{"formula": "ZnSe0.875Te0.125/AlAs0.5P0.5 on GaAs(001)", "xc": "ML-HSE06 + SOC", "remark": "this method failed a lab check", "valence band lineup (ZnSe₀.₈₇₅Te₀.₁₂₅ measured from AlAs₀.₅P₀.₅) [eV]": 0.00}
{"formula": "Zn₃In₂Se₆", "sg": "R3", "case": "Li_Zn", "xc": "ML-HSE06 hybrid DFT", "remark": "further charges may be stable", "E(0/−1) - E_VBM [eV]": 0.37}